Machine-learning estimates, not calculations

monoclinic ZrO2, nearest-neighbour configuration of a single La atom replacing Zr and the Li_i defect / ML-predicted HSE06 (remark: shallow levels aren't counted) / position of the +1/0 level above the VBM: 0.6 eV
hafnon, HfSiO4, Al_Hf-Cd_Si complex / ML-HSE06 / binding energy associated with Al_Hf(0) + Cd_Si(0) → Al_Hf–Cd_Si(0): 1.33 eV
2H-MoS2, Li on the Mo sublattice in the first coordination shell of a single Ge atom replacing Mo / surrogate HSE06 (remark: shallow levels aren't counted) / depth of the -1/-2 level below the CBM: 0.85 eV
cubic Sc2O3 [Ia-3, cubic], complex formed by hafnium on the scandium site and a vanadium interstitial defect / ML-estimated hybrid DFT (HSE06) / E_bind for (Hf_Sc-vanadium_i)[+4] formed from Hf_Sc[+1] + vanadium_i[+3] (energy released on pairing): -0.69 eV
silicon, interstitial Na beside a Li interstitial / ML-predicted HSE06 / stabilization energy of the pair in Li_i(+1) + Na_i(+1) + 2 e⁻ → Li_i–Na_i(0): 0 eV
rutile TiO2 [P42/mnm], Cl on O's site next to Li on Ti's site / ML-predicted HSE06 (remark: shallow levels aren't counted) / ε(+2/0) above the valence band maximum: 0.68 eV
beta-Si3N4, nearest-neighbor pair of P in place of one N atom and Hf substituting for Si / ML-predicted HSE06 / Fermi-level-dependent binding energy at mid-gap: -0.22 eV
SiC [P63mc], I_Si + V_Si complex carrying total charge -1, 4H / estimated HSE06 / activation energy for migration: 5.22 eV
α-Al2O3, complex of Y occupying one Al site and Sb at a site normally held by Al at nearest-neighbour separation / ML-HSE06 / binding energy (Fermi level at the conduction band's bottom): 0.63 eV
zinc-blende ZnSe, F-on-Se substitution next to the Zn monovacancy / ML-HSE06 / binding energy when E_F lies at the conduction band's bottom: 1.25 eV
diamond, 1NN complex of an interstitial Co atom with the Bi-on-C substitution / ML-estimated HSE06 (remark: shallow levels aren't counted) / position of the -1/-2 level above the VBM: 5.29 eV
Ga2O3, P interstitial in the +1 charge state, β-phase / surrogate r2SCAN / hopping barrier for long-range diffusion: 0.96 eV
bulk hexagonal BN, Ti_B substitutional defect immediately neighbouring the Mg-on-B substitution / estimated HSE06 / fixed-charge binding energy for Mg_B(-1) + Ti_B(0) → Mg_B–Ti_B(-1): 0.66 eV
rutile SnO2 [P42/mnm], C atom occupying an O site next to a Sn vacancy / ML-estimated HSE06 (remark: shallow levels aren't counted) / transition level above valence band (+4/+3): 1.17 eV
monoclinic HfO2, In at a site normally held by Hf paired with the Hf vacancy at nearest-neighbour distance / ML-predicted HSE06 (remark: shallow levels aren't counted) / transition level above valence band (0/-1): 1.14 eV
Hf0.5Zr0.5O2 in hafnia's polar orthorhombic form, with Hf and Zr in alternate (001) planes, Hf on the Zr sublattice with one Fe atom in an interstitial position as its nearest neighbour / estimated HSE06 (remark: shallow levels aren't counted) / transition level above valence band (+3/+2): 1.83 eV
α-quartz SiO2, interstitial N beside C on the Si site / ML-predicted HSE06 (remark: shallow levels aren't counted) / +2/+1 level, VBM-referenced: 0.72 eV
LaAlO3 [R-3c], interstitial Cr diffusion, rhombohedral, charge 0 / ML-r2SCAN / migration barrier: 1.63 eV
CdTe [F-43m], Sb migration by the interstitial mechanism, zinc-blende, charge +5 / surrogate HSE06 / migration barrier: 1.56 eV
A-La2O3, Nb on La's site next to interstitial Mn / ML-estimated HSE06 (remark: shallow levels aren't counted) / transition level above valence band (+4/+3): 2.32 eV
wurtzite ZnO [P63mc], substitutional As on the Zn site in the first coordination shell of Sn on the Zn sublattice / ML-estimated HSE06 / pair binding energy for a Fermi level at mid-gap: -0.81 eV
GaAs [F-43m], C migration by the vacancy mechanism, zinc-blende, on As's site, paired with a vacancy of As, charge -1 / ML-r2SCAN / migration barrier: 2.5 eV
bromellite (BeO), B_Be substitutional defect with the Ga-on-Be substitution as its nearest neighbour / ML-HSE06 / reaction energy gain for B_Be(-4) + Ga_Be(-1) → B_Be–Ga_Be(-5): -0.11 eV
wurtzite GaN [P63mc], first-neighbour pair formed by one Mn atom in an interstitial position and a single Se atom replacing N / ML-HSE06 / charge-conserving binding energy for Se_N(+1) + Mn_i(+1) → Se_N–Mn_i(+2): -0.49 eV
germanium, 1NN complex of Al at a site normally held by Ge with Be occupying one Ge site / ML-HSE06 / binding energy (Fermi level at the conduction band's bottom): -0.87 eV
bulk 2H-WSe2, mobile interstitial Hf in charge state +2 / ML-estimated r2SCAN / migration enthalpy: 1.74 eV
fluorite CaF2, P on F's site next to W on Ca's site / ML-estimated HSE06 (remark: shallow levels aren't counted) / transition level below conduction band (-3/-4): 0.12 eV
2H-AlN, complex of a N vacancy and a K_i interstitial / ML-HSE06 / binding energy (positive if they attract) (v_N(+3) + K_i(+1) → v_N–K_i(+4)): -1.04 eV
3C-GaP, Sn on Ga's site next to Te on P's site / ML-HSE06 / neutral binding energy: -0.24 eV
C54 TiSi2, W substituting Si and migrating via a Si vacancy / ML-estimated r2SCAN / migration barrier: 1.71 eV
In2O3, interstitial Pd carrying total charge +3, bixbyite / ML-r2SCAN / migration enthalpy: 1.33 eV
CuAu-I ordered InGaAs2 [P-4m2], Ag_Ga-Ni_i pair, an ordered alloy / ML-HSE06 / binding energy at E_F = mid-gap: 1 eV